Surrogate-model predictions

β-gallium oxide, diffusion of the La_Ga-V_Ga complex, q = -3 by ML-hybrid DFT (HSE06) → migration barrier 2.32 eV